{"compound": "Er₃InS₆ (0 1 1)", "space_group": "Pnnm", "method": "ML-r²SCAN", "remark": "4f levels left out", "ionization potential [eV]": 5.90}
{"compound": "NdS(100) (Fm3̄m)/MgF₂(110) (P4₂/mnm)", "method": "ML-r2SCAN+rVV10", "remark": "this method failed a lab check", "ideal work of separation (W_sep) [J/m²]": 0.58}
{"compound": "β-AlIn₀.₂₅Ga₀.₇₅O₃/β-AlGaO₃ heterostructure grown on β-InScO₃(2̄01)", "method": "an ML model of a dielectric-dependent hybrid + SOC", "remark": "this method failed a lab check", "conduction band offset ΔE_c (positive if lower in β-AlIn₀.₂₅Ga₀.₇₅O₃) [eV]": 0.16}
{"compound": "Bi-II", "system": "dilute Mg dopant", "method": "ML-r2SCAN+rVV10", "ΔH_sol (elemental solute reference) [eV]": 0.16}